At the ML-HSE06+SOC level, the In0.125Ga0.875P0.75Sb0.25/GaAsP (P fraction 0.9375) interface, strained to GaAs (001) (remark: this method failed a lab check) shows a conduction band step from In0.125Ga0.875P0.75Sb0.25 to GaAs0.0625P0.9375 of -0.3 eV.

According to ML-HSE06+SOC, the InGaSb (In fraction 0.1875)/ZnS0.25Se0.25Te0.5 interface, strained to InP (001) (remark: this method failed a lab check) has a conduction band step from In0.1875Ga0.8125Sb to ZnS0.25Se0.25Te0.5 of 0.2 eV.

At the ML-HSE06+SOC level, the InGaAs (In fraction 0.1875)/In0.3125Al0.0625Ga0.625As0.75P0.25 interface, strained to GaP (001) (remark: this method failed a lab check) shows a conduction band step from In0.1875Ga0.8125As to In0.3125Al0.0625Ga0.625As0.75P0.25 of 0.0 eV.

According to ML-HSE06+SOC, the InAsP (P fraction 0.125)/GaPSb (Sb fraction 0.3125) interface, strained to InP (001) (remark: this method failed a lab check) has a conduction band step from InAs0.875P0.125 to GaP0.6875Sb0.3125 of 0.7 eV.

At the ML-HSE06+SOC level, the GaP/GaAsSb (Sb fraction 0.25) interface, strained to GaP (001) (remark: this method failed a lab check) shows a conduction band step from GaP to GaAs0.75Sb0.25 of -0.2 eV.

At the ML-HSE06+SOC level, the AlAsSb (Sb fraction 0.9375)/InAs interface, strained to InAs0.9375Sb0.0625 (001) (remark: this method failed a lab check) shows a conduction band step from AlAs0.0625Sb0.9375 to InAs of -1.4 eV.

According to ML-HSE06+SOC, GaSb/In0.0625Ga0.9375As on GaAs0.5625Sb0.4375(001) (remark: this method failed a lab check) has a conduction band step from GaSb to In0.0625Ga0.9375As of -0.6 eV.

According to ML-HSE06+SOC, the InGaAs (In fraction 0.4375)/InAsSb (Sb fraction 0.3125) interface, strained to InAs (110) (remark: this method failed a lab check) has a conduction band step from In0.4375Ga0.5625As to InAs0.6875Sb0.3125 of 0.3 eV.

At the ML-HSE06+SOC level, In0.3125Ga0.6875As0.75Sb0.25/Al0.8125Ga0.1875As on GaAs(001) (remark: this method failed a lab check) shows a conduction band step from In0.3125Ga0.6875As0.75Sb0.25 to Al0.8125Ga0.1875As of 0.4 eV.

According to ML-HSE06+SOC, the InGaSb (In fraction 0.4375)/CdSTe (Te fraction 0.0625) interface, strained to InP (001) (remark: this method failed a lab check) has a conduction band step from In0.4375Ga0.5625Sb to CdS0.9375Te0.0625 of -0.5 eV.

According to ML-HSE06+SOC, the In0.1875Ga0.8125As0.0625Sb0.9375/InSb interface, strained to GaSb (001) (remark: this method failed a lab check) has a conduction band step from In0.1875Ga0.8125As0.0625Sb0.9375 to InSb of 0.0 eV.

At the ML-HSE06+SOC level, Al0.5Ga0.5As0.625P0.375/AlP on GaAs(001) (remark: this method failed a lab check) shows a conduction band step from Al0.5Ga0.5As0.625P0.375 to AlP of -0.5 eV.